RaBaAs (P4/mmm), neutral Ra vacancy (VRa), at the Ra-rich extreme by ML-r2SCAN → formation energy E_f 0.92 eV
Fe2MoO6 (P4_2/mnm), Fe–Mo antisite pair, charge: 0 by ML-r2SCAN+U → ΔE for site exchange of a nearby atom pair 0.81 eV